Properties predicted by machine learning for possibly hypothetical materials (not simulated directly).

ML-DFT-r2SCAN run on URuAl [P-62m] finished: interband ε_2 at 3 eV = 19.5
ML-DFT-r2SCAN run on Pt3Sn2Zn [Cmc21] finished: interband ε_2 at 3 eV = 12.2
ML-DFT-r2SCAN run on AuHf4Ir5 [P4/mmm] finished: interband ε_2 at 3 eV = 14.5
ML-DFT-r2SCAN run on AlLaMg2Pd4 [R-3m] finished: interband ε_2 at 3 eV = 7.9
ML-DFT-r2SCAN run on Y2Cu3IrPd4 [P-4m2] finished: interband ε_2 at 3 eV = 12.4
ML-r²SCAN+rVV10 run on HfTe3Ti [P21/m] finished: interband ε_2 at 3 eV = 10.1
ML-DFT-r2SCAN run on LaAlZn [I-4m2] finished: interband ε_2 at 3 eV = 11.5
ML-DFT-r2SCAN run on InNi5Ru2 [P2] finished: interband ε_2 at 3 eV = 14.8
ML-r²SCAN+rVV10 run on AgPb4S5 [I4/mmm] finished: interband ε_2 at 3 eV = 15.3
ML-DFT-r2SCAN run on Fe9HoSc2 [R-3m] finished: interband ε_2 at 3 eV = 14.2
ML-DFT-r2SCAN run on MnNi2W [P4/mmm] finished: interband ε_2 at 3 eV = 22.4
ML-DFT-r2SCAN run on ZrV4Zn5Rh18 [R-3m] finished: interband ε_2 at 3 eV = 21.2